These calculated values have been blurred a little, so none is exact.

In approximate r2SCAN, the ΔE_seg (Al₀.₂₅Ga₀.₇₅As bulk → interface) associated with Ge in place of Al or Ga at the interface of Al0.25Ga0.75As on GaAs(001) (0.78×10¹⁴ per cm²) is about -0.03 eV.
Based on approximate r2SCAN, the three-dimensional diffusion barrier (upper limit) for diffusion of the Ca_Zn-V_Zn complex in wurtzite zinc monoxide (P6₃mc, hexagonal, doubly negative) is estimated at 1.11 eV.
The approximate r2SCAN number for the energy of segregation from the silicon interior to the interface of As in place of Ge or Si at the interface of Si on Si0.75Ge0.25(001) (1.66×10¹⁴ per cm²) (remark: the alloy is an ordered stand-in) is -0.1 eV.
Evaluating the (+1/-1) charge transition level above the VBM for the Ga–Zr complex (Ga_Al–Zr_Al) in corundum (aluminum(III) oxide) with approximate HSE06 gives 5.4 eV.
Q: What is the approximate r²SCAN (VASP, relaxed) change in electron barrier height (ΔΦ_B,n) for substitutional Sb on Si site 5, coordinated by 4 Ti and 2 Si, in atomic layer 1 of the Si₀.₅Ge₀.₅/amorphous Ti₀.₅₀(Si,Ge)0.50 interface (wide sample 4)? A: -0.05 eV.
Note that the approximate PBE0 (-1/-3) charge transition level above the VBM for the Si–W complex (Si_Hf–W_Hf) in hafnium zirconate (HfZrO₄) (Pc, monoclinic, ordered alloy) (remark: some electrons of Si_Hf–W_Hf(-3) may be the host's own) is about 5.09 eV.
Next is β-AlGaO₃/β-Al₀.₂₅In₀.₂₅Ga₁.₅O₃ on β-Ga₂O₃(010) (remark: this method failed a lab check: barrier for holes), where approximate dielectric-dependent hybrid with spin–orbit coupling puts the hole barrier from β-AlGaO₃ into β-Al₀.₂₅In₀.₂₅Ga₁.₅O₃ at about -0.18 eV.
Next is interstitial O at the Si₀.₅Ge₀.₅/Ge(001) interface (areal density 0.78 × 10¹⁴ cm⁻²) (remark: the alloy is an ordered stand-in), where approximate r2SCAN puts the ΔE_seg (Si₀.₅Ge₀.₅ bulk → interface) at 0.0 eV.
In approximate r2SCAN, the metastable (-1/-2) charge transition level above the VBM associated with Mg on B's site next to interstitial H in BN (F-43m) is about 3.22 eV.
Using approximate r2SCAN, we find that the three-dimensional diffusion barrier (upper limit) for C diffusing interstitially in rutile titanium(IV) oxide (P4₂/mnm, tetragonal, net charge +4) is 1.7 eV.
Within approximate r2SCAN, the lowest energy found relative to the nearest-neighbour configuration for defects 4.79 Å apart in charge state -2 for the N–Sr complex (N_O–Sr_La) in A-lanthanum sesquioxide comes to 0.20 eV.
Applied to the Si–vacancy complex (Si_B–V_B) in h-boron nitride (P6₃/mmc, hexagonal) (remark: v_B can rearrange into a lower defect), approximate HSE06 gives the E_b for neutral defects (positive = bound) as about 4.4 eV.
System: Mo0.25W0.75Te2 on ZrS2 (remark: unreliable, as it has next to no gap; this method failed a lab check: barrier for holes); functional: approximate r²SCAN+rVV10 with HSE06 band edges; hole barrier from ZrS₂ into Mo₀.₂₅W₀.₇₅Te₂: about -1.37 eV.
